Throughout this document, values are a machine-learned model's estimates of what the named functional would produce, not calculations or measurements. Some random noise has been added.

Estimated bulk-to-interface transfer energy (dopant energy at the best interface site minus that in the semiconductor) for the Ta_i defect at the boundary between Si(001) and a film of Ta2Co (remark: an idealized interface) (estimated r2SCAN): -2.3 eV.
In the case of one F atom in an interstitial position sitting between the HfN film and the Si(111) surface (remark: an idealized interface), the best-site segregation energy from estimated r2SCAN is -2.65 eV.
For Co at a site normally held by Ge with a single Nb interstitial as its nearest neighbour in SiGe, the pair binding strength (energy by which the neutral pair lies below its separate neutral constituents) at the estimated HSE06 level of theory is about 2.04 eV.
The estimated HSE06 prediction for the pair binding energy (neutral charge states, negative if unbound) of Bi occupying one As site with a single O interstitial as its nearest neighbour in zinc-blende GaAs is about 0.2 eV.
Within the estimated r2SCAN approximation, the segregation energy (energy change on moving the dopant from inside the semiconductor to its most stable interface site) for one Te atom in place of a host Si atom at the interface of SiGe(001) with an overlayer of alpha-FeSi2 (remark: an idealized interface) takes the value about -1.5 eV.
Using estimated r2SCAN, we find that the relaxed work of adhesion for an overlayer of Pd(111) on rutile-type OsO2(110) with a sheet density of 1.0e15 H atoms per cm² at the buried interface (remark: not checked against measurements) is about 1.0 J/m².
If estimated HSE06 is used for the first-neighbour pair formed by a single Re atom replacing Si and As occupying one C site in 4H-SiC, the resulting binding energy (energy released when two neutral defects form a neutral pair) is 3.1 eV.
Applied to the Zn_Ge substitutional defect located at the Ge(001)/Cr boundary (remark: an idealized interface), estimated r2SCAN gives the dopant segregation energy as about -0.7 eV.
The table lists the estimated HSE06 neutral complex binding energy for a defect pair in silicon with Pt substituting for Si next to the Ca_Si substitutional defect as 1.50 eV.
In the case of interstitial Cu at the BaGe/Si(001) interface (remark: an idealized interface), the segregation energy (best interface site versus semiconductor bulk, negative values favour pile-up) from estimated r2SCAN is about -0.9 eV.
In the estimated r2SCAN description of substitutional Sb at the Si(001) face beneath a layer of HfB2 (remark: an idealized interface), the interface segregation energy is -1.0 eV.
